Machine-learning estimates, not calculations

According to ML-HSE06, the Mg_Zr substitutional defect with substitutional Al on the Zr site as its nearest neighbour in Hf0.5Zr0.5O2 in hafnia's polar orthorhombic form, with Hf and Zr in alternate (001) planes (remark: shallow levels aren't counted) has a transition level above valence band (0/-1) of 1.2 eV.
At the ML-estimated HSE06 level, Ga on O's site next to Zr on In's site in bixbyite In2O3 shows a binding energy (attraction positive) for Ga_O(+3) + Zr_In(+1) → Ga_O–Zr_In(+4) of -1.02 eV.
According to estimated HSE06, a nearest-neighbor pair of Sc on the Hf site and Ag replacing a Hf atom in monoclinic HfO2 (P21/c) (remark: shallow levels aren't counted) has a -2/-3 thermodynamic level below the CBM of 3.65 eV.
At the surrogate HSE06 level, interstitial vanadium diffusion in α-quartz SiO$_{2}$ (P3$_{2}$21) (net charge 0) shows a migration barrier of 0.78 eV.
At the ML-HSE06 level, a nearest-neighbor pair of a N_i interstitial and Mg on the Zn site in wurtzite ZnO (remark: shallow levels aren't counted) shows an energy of the 0/-1 transition below the conduction band bottom of 0.76 eV.
At the estimated HSE06 level, a complex of aluminum at a boron site and substitutional cadmium on the boron sublattice in h-BN (P63/mmc) shows a binding energy (positive if they attract) (between neutral defects) of 0.43 eV.
According to estimated HSE06, an interstitial H atom and one Cd atom in place of a host Zr atom on neighbouring sites in monoclinic ZrO2 (remark: shallow levels aren't counted) has a transition level for +2/+1 relative to the VBM of 0.2 eV.
According to surrogate HSE06, a Cr_i interstitial beside a Re atom occupying a Si site in diamond cubic Si (Fd-3m) (remark: shallow levels aren't counted) has a location of ε(+2/+1) above the valence band edge of 0.31 eV.
At the ML-predicted HSE06 level, the S_C substitutional defect as a nearest neighbour of the Bi_C substitutional defect in diamond (C) (remark: shallow levels aren't counted) shows a +1/0 thermodynamic level (from VBM) of 3.59 eV.
At the estimated HSE06 level, Sc occupying one Si site in the first coordination shell of Al at a site normally held by C in 4H-SiC (remark: shallow levels aren't counted) shows a transition level above valence band (+2/+1) of 0.37 eV.
At the surrogate HSE06 level, the C_Ga-Hf_Ga complex in wurtzite GaN shows a binding energy (positive if they attract) (between neutral defects) of 0.73 eV.
According to ML-HSE06, Be at a W site paired with Re replacing a W atom in bulk 2H-WSe2 has a binding energy (positive if they attract) (between neutral defects) of 1.37 eV.
According to ML-predicted HSE06, Ca at a site normally held by Y and substitutional W on the Y site on neighbouring sites in cubic Y2O3 (Ia-3) (remark: shallow levels aren't counted) has a -1/-2 level, VBM-referenced of 5.4 eV.
At the ML-predicted HSE06 level, a lithium interstitial beside a phosphorus atom occupying a tin site in rutile SnO2 shows a pair binding energy for a Fermi level at the conduction band's bottom of -0.01 eV.
According to ML-predicted r2SCAN, the interstitial Co atom, q = -1 in zinc-blende ZnTe has a migration barrier of 0.58 eV.
At the surrogate HSE06 level, a nearest-neighbor pair of a Ni_i interstitial and substitutional Sn on the Ge sublattice in diamond-cubic Ge (Fd-3m) shows a complex binding energy, Sn_Ge(0) + Ni_i(0) → Sn_Ge–Ni_i(0) of -0.03 eV.
According to estimated HSE06, Ti at a site normally held by Sn and substitutional In on the Sn site side by side in litharge-type SnO (remark: shallow levels aren't counted) has a 0/-1 ionization level above the VBM of 0.08 eV.
At the estimated r2SCAN level, Au-site Li with an adjacent Au vacancy in fcc Au shows a long-range migration barrier of 0.46 eV.
According to ML-predicted HSE06, the Cl_As-Mn_Ga pair in zinc-blende GaAs (F-43m) has a binding energy with the Fermi level at mid-gap of 1.16 eV.
At the ML-estimated HSE06 level, Br in interstitial configuration in charge state -1 in ZrSiO4 (zircon-type) shows an activation energy for migration of 0.13 eV.
According to surrogate HSE06, the Ti-on-Mo substitution immediately neighbouring Be substituting for Mo in 2H-MoS2 has a binding energy (positive if they attract) (Be_Mo(0) + Ti_Mo(0) → Be_Mo–Ti_Mo(0)) of 0.63 eV.
At the ML-estimated HSE06 level, the +2 state of Pd in interstitial configuration in InGaAs2 (ordered zinc-blende) shows a diffusion barrier of 0.59 eV.
According to estimated HSE06, S migration by the interstitial mechanism in Sc2O3 (Ia-3) (bixbyite, charge +2) has a rate-limiting migration barrier of 1.65 eV.
At the estimated r2SCAN level, the +1 state of vacancy-assisted Nb on Mg sites (with V_Mg) in MgO (Fm-3m) (rock-salt) shows a migration energy of 3.57 eV.
According to ML-HSE06, Fe on Ge's site next to W on Ge's site in quartz-type GeO2 has a complex binding energy for total charge +2 of 0.39 eV.
According to ML-estimated r2SCAN, C_int carrying total charge 0 in Al2O3 (C2/m) (θ-phase) has an energy barrier for diffusion (excluding formation) of 1.52 eV.
According to ML-HSE06, interstitial lithium complexed with interstitial vanadium in beta-Ga2O3 has a pair binding energy (neutral defects, energy released on pairing) of 0.26 eV.
According to ML-HSE06, a nitrogen atom occupying an oxygen site next to a nickel interstitial in anatase (TiO2) has a stabilization energy of the pair in N_O(-1) + Ni_i(0) → N_O–Ni_i(-1) of 0.29 eV.
At the estimated HSE06 level, Se atom at an interstitial site, q = -2 in LaAlO3 (rhombohedral) shows a hopping barrier for long-range diffusion of 1.25 eV.
At the ML-HSE06 level, a complex of the C_i defect and the F-on-Te substitution at nearest-neighbour separation in zinc-blende CdTe shows a binding energy (positive if they attract) (F_Te(+1) + C_i(0) → F_Te–C_i(+1)) of 0.89 eV.